Surrogate-model predictions

{"formula": "P4/mmm CoPt(101)/Cmcm CaTi2O4(010) interface", "xc": "ML-predicted r2SCAN+rVV10", "work per unit area to separate the interface into two free surfaces [J/m²]": 2.3}
{"formula": "R-3m diyttrium carbide (10-14)/Pm-3m LaPd3(100) interface", "xc": "ML-predicted r2SCAN+rVV10", "work per unit area to separate the interface into two free surfaces [J/m²]": 3.07}
{"formula": "interface between Pt3Sn(111) and YLF(101)", "xc": "ML-predicted r2SCAN+rVV10", "remark": "this method failed a lab check: a work of adhesion's change between two substrates", "reversible work per unit area to separate the interface into two free surfaces [J/m²]": 0.47}
{"formula": "R-3m PtCoO2(0001) on I4/mcm Co2B(101)", "xc": "ML-predicted r2SCAN+rVV10", "work per unit area to separate the interface into two free surfaces [J/m²]": 5.53}
{"formula": "P4/mmm manganese aluminum (001)/P4_2/mnm dititanium nitride (111) interface", "xc": "ML-predicted r2SCAN+rVV10", "work per unit area to separate the interface into two free surfaces [J/m²]": 3.87}
{"formula": "F-43m aluminum antimonide (110)/I4/mmm barium orthoplumbate (001) interface", "xc": "ML-predicted r2SCAN+rVV10", "work per unit area to separate the interface into two free surfaces [J/m²]": 1.28}
{"formula": "Pm-3m Ba3SnO(110) on P63/mmc Ti2InN(0001)", "xc": "ML-predicted r2SCAN+rVV10", "work per unit area to separate the interface into two free surfaces [J/m²]": 1.13}
{"formula": "Immm RbO(013)/R-3m barium hexafluorotitanate (11-20) interface", "xc": "ML-predicted r2SCAN+rVV10", "work per unit area to separate the interface into two free surfaces [J/m²]": 0.29}
{"formula": "Pnma GeS(100) on P42/mnm MgH2(101)", "xc": "ML-predicted r2SCAN+rVV10", "work per unit area to separate the interface into two free surfaces [J/m²]": 0.35}
{"formula": "Pm-3m FeNi3(100)/I4/mmm diplatinum silicide (101) interface", "xc": "ML-predicted r2SCAN+rVV10", "work per unit area to separate the interface into two free surfaces [J/m²]": 3.37}
{"formula": "Fd-3m MgCu2(111) on P63/mmc Ho(10-11)", "xc": "ML-predicted r2SCAN+rVV10", "work per unit area to separate the interface into two free surfaces [J/m²]": 3.1}
{"formula": "P4/mmm platinum manganese (101)/Fd-3m SrPd2(111) interface", "xc": "ML-predicted r2SCAN+rVV10", "work per unit area to separate the interface into two free surfaces [J/m²]": 2.34}
{"formula": "Cmmm Ta5B6(010)/P6_3/mmc zirconium(0001) interface", "xc": "ML-predicted r2SCAN+rVV10", "work per unit area to separate the interface into two free surfaces [J/m²]": 5.44}
{"formula": "Pm-3m YMg(100) on P-43m Cu3VS4(100)", "xc": "ML-predicted r2SCAN+rVV10", "remark": "this method failed a lab check: work of separation", "work per unit area to separate the interface into two free surfaces [J/m²]": 2.6}
{"formula": "P6/mmm magnesium diboride (10-10)/P6_3/mmc Ti2InN(10-10) interface", "xc": "ML-predicted r2SCAN+rVV10", "work per unit area to separate the interface into two free surfaces [J/m²]": 3.27}
{"formula": "Fm-3m rhodium(100)/P6_3/mmc zirconium(0001) interface", "xc": "ML-predicted r2SCAN+rVV10", "work per unit area to separate the interface into two free surfaces [J/m²]": 6.25}